# Output of a DFT surrogate for possibly hypothetical materials (not first-principles results)

When a CoSi/CdTe(110) Schottky contact is calculated with ML-DFT (r2SCAN), the interfacial energy is 1.8 J m⁻². We ran ML-DFT (r2SCAN) on a Cr/ZnO(000-1) Schottky contact and found that its interfacial energy is -0.1 J m⁻². We ran ML-DFT (r2SCAN) on Cu2Sb on ZnTe(001) and found that its interfacial energy is 0.6 J m⁻². We ran ML-DFT (r2SCAN) on a V/ZnO(0001) Schottky contact and found that its interfacial energy is -2.8 J m⁻². We ran ML-DFT (r2SCAN) on an Er₅Ga₃/c-BN(001) Schottky contact and found that its interfacial energy is 2.4 J m⁻². We ran ML-DFT (r2SCAN) on YNi on AlGaN2(10-10) and found that its interfacial energy is -0.4 J m⁻². We ran ML-DFT (r2SCAN) on a LaIr₂/AlGaSb₂(110) Schottky contact and found that its interfacial energy is 0.2 J m⁻². We ran ML-DFT (r2SCAN) on PtSi on GaN(10-10) and found that its interfacial energy is 1.0 J m⁻².